Surrogate-model predictions

Within surrogate r2SCAN+rVV10, Pm-3n Nb3Te(110) on Fm-3m Ag(111) is found to have an interfacial work of separation of 2.96 J/m².